Machine-learning estimates, not calculations

ML-predicted r2SCAN+rVV10 gives cubic C(111) with an ErMg(110) overlayer (remark: this method failed a lab check: work of separation) a work of separation of 4.2 J/m².
ML-predicted r2SCAN+rVV10 gives Cs2PtCl6(110) with a Cr(110) overlayer (remark: this method failed a lab check: work of separation) a work of separation of 1.9 J/m².
ML-predicted r2SCAN+rVV10 predicts that CaCd2As2(0001) with a Ru7B3(0001) overlayer (remark: this method failed a lab check: work of separation) has a work of separation of 2.6 J/m².
ML-predicted r2SCAN+rVV10 predicts that monoclinic Al2O3(100) with a SrHfO3(101) overlayer has a work of separation of 1.8 J/m².
ML-predicted r2SCAN+rVV10 predicts that Fm-3m Co2MnSn(110) on P4/nmm ZrS(001) has a work of separation of 1.6 J/m².
ML-predicted r2SCAN+rVV10 gives LuMg(111) with a LaRh2(111) overlayer a work of separation of 3.5 J/m².
ML-predicted r2SCAN+rVV10 gives Pm-3m FeCo(110) on P63mc CdSe(10-10) (remark: this method failed a lab check: work of separation) a work of separation of 1.4 J/m².
ML-predicted r2SCAN+rVV10 gives Cu2O(110) with an Ag2SeO4(011) overlayer a work of separation of 1.5 J/m².
ML-predicted r2SCAN+rVV10 predicts that In(001) with a ThN(111) overlayer has a work of separation of 2.3 J/m².
ML-predicted r2SCAN+rVV10 predicts that Sc2Te3(001) with a NiAl(110) overlayer (remark: this method failed a lab check: work of separation) has a work of separation of 1.2 J/m².
ML-predicted r2SCAN+rVV10 predicts that P63/mmc MnBi(10-10) on P-4m2 AlInAs2(112) [zincblende (110)] (remark: this method failed a lab check: work of separation) has a work of separation of 1.1 J/m².
ML-predicted r2SCAN+rVV10 predicts that RbLuSe2(10-14) with a Pt(110) overlayer (remark: this method failed a lab check: work of separation) has a work of separation of 1.6 J/m².
ML-predicted r2SCAN+rVV10 gives Th2N2Te(101) with an AlAs(110) overlayer a work of separation of 0.7 J/m².
ML-predicted r2SCAN+rVV10 predicts that Pnma TiB(001) on P4/nmm BaHCl(001) (remark: this method failed a lab check: work of separation) has a work of separation of 0.9 J/m².
ML-predicted r2SCAN+rVV10 predicts that Ge(100) with a LaSeF(10-10) overlayer has a work of separation of 0.5 J/m².
ML-predicted r2SCAN+rVV10 predicts that MoGe2(100) with a Ti(10-10) overlayer has a work of separation of 4.3 J/m².